Estimated by a model fitted to DFT

- orthorhombic RuB2(100) grown on hexagonal MgB2(10-10): estimated r²SCAN+rVV10 interfacial work of separation 3.72 J/m2
- Fm-3m Rb2O(100) on P41212 SiO2(001): estimated r²SCAN+rVV10 interfacial work of separation 3.72 J/m2